Rough figures, taken from calculations and perturbed at random.

For Ga for Si in plane 2 (site 3, with 4 Si as neighbours) at a contact of amorphous Ti0.50Si0.50 on Si, sample 22, we find the approximate r2SCAN (VASP, relaxed) segregation energy with respect to a bulk site to be -0.4 eV.
Here the segregation energy with respect to a bulk site for Sn_i in the a-Ti0.50Si0.50 layer of a contact to Si (site 1, coordination 4 Ti + 5 Si, sample 23) is given by approximate r2SCAN (VASP, relaxed, k points: 4, spin orbit: False) as about -0.1 eV.
For a system consisting of Se substituting for Si in atomic layer 1 of the interface between amorphous Ti0.50Si0.50 and Si (site 1, coordinated by 3 Ti and 3 Si, sample 2), the approximate r2SCAN (VASP, relaxed) segregation energy with respect to a bulk site is -2.22 eV.
If approximate HSE06 (Ansatz, unrelaxed) is used for B for Si in plane 1 (site 2, with 3 Co and 4 Si as neighbours) at a contact of amorphous Co0.50Si0.50 on Si, sample 1, the resulting segregation energy with respect to a bulk site is about -0.42 eV.
For the Ga-doped a-Ti0.50Si0.50/Si contact (sample 1, dopant on Si site 1 in plane 3, with 4 Si neighbors), the segregation energy with respect to a bulk site at the approximate r2SCAN (VASP, relaxed, k points: 4) level of theory is -1.10 eV.
If approximate HSE06 with spin–orbit coupling is used for C for Si in the film (site 12, with 4 Ti and 4 Si as neighbours) at a contact of amorphous Ti0.33Si0.67 on Si, sample 1, the resulting segregation energy with respect to a bulk site is -0.4 eV.
Property: segregation energy with respect to a bulk site; system: the P-doped a-Ni0.50Si0.50/Si contact (sample 3, dopant on Si site 1 in plane 3, with 4 Si neighbors); approximate r2SCAN (VASP, relaxed) value: about -0.8 eV.
Approximate HSE06 (VASP, unrelaxed) predicts the segregation energy with respect to a bulk site for an amorphous Ti0.62(Si,Ge)0.38 contact on Si0.5Ge0.5 (sample 3) with the Ge atom at site 3 of layer 1 (coordinated to 3 Ti, 1 Ge and 2 Si) replaced by Sn to be -0.1 eV.
With exchange and correlation described by approximate r2SCAN (VASP, relaxed, k points: 4), the segregation energy with respect to a bulk site for the B-doped a-Ni0.50Si0.50/Si contact (sample 3, dopant on Si site 2 in plane 2, with 4 Si neighbors) is about 0.0 eV.
We report the approximate r2SCAN (VASP, relaxed) segregation energy with respect to a bulk site for Sb for Si in plane 3 (site 1, with 3 Ge and 1 Si as neighbours) at a contact of amorphous Ti0.33(Si,Ge)0.67 on Si0.5Ge0.5, sample 4 as -0.63 eV.
Evaluating the segregation energy with respect to a bulk site for substitutional Sn on Si site 1 (2 Ge and 2 Si neighbors) in layer 3 of the a-Ti0.50(Si,Ge)0.50/Si0.5Ge0.5 interface (sample 15) with approximate r2SCAN (VASP, relaxed) gives 0.1 eV.
